# Learned estimates of DFT results for materials that may not exist (not first-principles results)

Calculations on the β-Ga1.5In0.5O3/β-AlGa0.5In0.5O3 heterojunction on β-Ga2O3(010) with an ML model of a dielectric-dependent hybrid with spin–orbit coupling (remark: this method failed a lab check) yield a VBO (β-In0.5Ga1.5O3 relative to β-AlIn0.5Ga0.5O3) of 0.09 eV. Calculations on the β-Ga0.75Al1.25O3/β-Al0.25In0.25Ga1.5O3 heterojunction on β-Al0.5Ga1.5O3(−201) with an ML model of a dielectric-dependent hybrid with spin–orbit coupling (remark: this method failed a lab check) yield a VBO (β-Al1.25Ga0.75O3 relative to β-Al0.25In0.25Ga1.5O3) of -0.44 eV. Calculations on the NaTaO3/KNb0.25Ta0.75O3 heterojunction on SrTiO3(001) with an ML model of a dielectric-dependent hybrid with spin–orbit coupling (remark: this method failed a lab check) yield a VBO (NaTaO3 relative to KTa0.75Nb0.25O3) of -0.17 eV. Calculations on PbTi0.25Ge0.75O3/Ba0.5Ca0.5TiO3 on K0.5Na0.5TaO3(001) with an ML model of a dielectric-dependent hybrid with spin–orbit coupling (remark: this method failed a lab check) yield a VBO (PbTi0.25Ge0.75O3 relative to Ba0.5Ca0.5TiO3) of 0.76 eV.